Br2O4 is characterized by an ML-estimated formation enthalpy of 0.04 eV/atom.